{"formula": "monoclinic GeWO5", "sg": "C2/c, monoclinic", "case": "(001) surface, from the bulk band edges", "xc": "ML-DFT-HSE06", "ionization potential [eV]": 9.64}
{"formula": "GaAs0.5Sb0.5/AlAs0.125Sb0.875 on InP(001)", "xc": "ML-HSE06+SOC", "remark": "this method failed a lab check", "electron barrier from the first layer into the second [eV]": 0.36}
{"formula": "monoclinic Mg4ZnO5", "sg": "C2/m, monoclinic", "case": "Os_Zn", "xc": "ML-DFT-HSE06", "remark": "further charges may be stable", "transition level above valence band (+1/0) [eV]": 3.51}
{"formula": "orthorhombic Sc16TaMo8W8N47", "sg": "Pnma, orthorhombic", "xc": "ML-r2SCANh", "formation energy [eV per atom]": -1.16}